At the ML-r²SCAN level, BeSi(510) (space group C2/m, No. 12) shows a work function of 4.55 eV.
At the ML-r²SCAN level, a neutral palladium vacancy defect (VPd) in Ba<sub>3</sub>CuPd<sub>4</sub>Sr<sub>2</sub> (space group P-4m2, No. 115) (Pd-rich limit) shows a formation energy of 0.95 eV.